Values estimated by a neural network for real and hypothetical materials

Compound & Symmetry & System & Functional & Remark & Result \\
\hline
barium oxide (100) on SRO(010) & - & - & ML-r2SCAN+rVV10 & this method failed a lab check & work of separation W$_{sep}$ 3.0 J/m^2 \\
VSn$_2$/AlGaSb$_2$(001) stack & - & - & ML-r2SCAN meta-GGA & - & interface energy per unit area 0.8 J/m^2 \\
Y2O3 & Ia-3 & N on O's site & ML-r2SCAN with HSE06 band edges & further charges may be stable & (-/0) level relative to the valence band maximum 2.4 eV \\
a-Si$_{0.63}$Al$_{0.37}$O$_{1.004}$N$_{0.541}$ & - & - & ML-r2SCAN meta-GGA & a learned potential made the glass & ΔE$_f$ -2.2 eV atom⁻¹ \\
LaRh$_2$(110) on barium disilicate (100) & - & - & ML-r2SCAN+rVV10 with HSE06 band edges & this method failed a lab check & Schottky barrier to the conduction band 1.1 eV \\
PdCuZnAl & C2/m & - & ML-r2SCAN meta-GGA & - & intraband plasma frequency 7.7 eV \\
Ti13Ru16 & I-43m & (110) surface & ML-RPBE & - & energy of hydrogen adsorption with the revised Perdew–Burke–Ernzerhof (RPBE) functional -0.9 eV \\
FeCr(BO$_3$)$_2$ & R$\bar{3}$ & - & ML-r2SCAN+U and HSE06 & - & electronic dielectric constant 4.2 \\
Y$_2$HfZrIn$_2$Pd$_3$ & Amm2 & - & ML-r2SCAN meta-GGA & - & estimated bandgap energy 0.0 eV \\
a-Al$_{0.64}$Hf$_{0.36}$O$_{0.721}$N$_{0.639}$ & - & - & ML-r2SCAN+rVV10 & a learned potential made the glass & energy of formation -2.4 eV atom⁻¹ \\
Ra$_3$PI$_3$ & Im$\bar{3}$m & - & ML-r2SCANh & - & static ε$_r$ 10 \\
RbErO$_2$(0001)/copper aluminum ditelluride (103) stack & - & - & ML-r2SCAN+rVV10 with HSE06 band edges & 4f levels left out & VBM of the film relative to the substrate 0.4 eV \\
(111)-oriented Pt$_5$Ir$_3$ surface & P4/mmm & - & ML-RPBE & - & energy of hydrogen adsorption with the revised Perdew–Burke–Ernzerhof (RPBE) functional -0.4 eV \\
PdGa$_4$ & C2/c & - & ML-optB86b-vdW & - & formation energy -0.2 eV atom⁻¹ \\
Ce2Mg2In9Cu2Au4 & I4mm & - & ML-r2SCAN meta-GGA & - & intraband plasma frequency 3.5 eV \\
a-Si$_{70}$C$_9$N$_{10}$O$_{11}$ (density 2.235 g/cm³) & - & - & ML-r2SCAN+rVV10 & a learned potential made the glass & energy of formation -0.3 eV atom⁻¹ \\